Estimates, from a fitted model

# ML-estimated band gap [eV]; ML-estimated Debye characteristic temperature [K]; ML-estimated heat of formation [eV/atom]
Eu0.65Sr0.35Se = 2.25, 228, -2.3
Li₀.₉₆Zn₀.₀₄Ge₁.₉₅Ga₀.₀₅N₃ = 3.80, 632, -0.50
CrNbO₃.₆S₀.₄ = 1.89, 537, -2.5
Mg3B2N4 = 4.30, 600, -1.1
BaZnSeO = 3.33, 252, -2.0
Sr2Sb7HO14 = 2.95, 242, -1.8
KNiH₃ = 1.92, 399, -0.20
Ba(BiTe₂)₂ = 0.27, 159, -0.66
Ca₃Sc₆Ni₂Te₁₄ = 0.41, 218, -1.3
PbCl₁.₉₆Br₀.₀₄ = 4.36, 147, -1.2
PbIn₆La₀.₀₄Te₉.₉₆ = 0.91, 154, -0.41
K₂As₂PbO₇ = 3.86, 283, -1.7
Ba3Bi(AsS4)3 = 2.11, 206, -0.9
Ge₀.₉Sn₀.₁Bi₂Te₄ = 0.21, 155, -0.22
RbSmZnSe₃ = 2.46, 188, -1.6
SrGe₀.₈₈Zr₀.₁₂O₃ = 4.91, 444, -2.8
CsLi₆B₂O₆F = 6.44, 447, -2.5
Na₀.₈₅Li₀.₁₅AsSe₂ = 1.71, 188, -0.61
Cu₃Zn₂Au₃O₈ = 1.30, 269, -0.71
Ca₂Cd₀.₄₇Zn₀.₅₃As₂ = 1.43, 301, -1.0
Tl₂Hg₁.₉₂Zn₁.₀₈S₄ = 2.10, 148, -0.43
BeHf(BO₃)₂ = 6.53, 661, -3.1
Cs0.26Rb0.74SnI3 = 1.52, 115, -1.0
SrHgGeS₄ = 3.01, 221, -1.0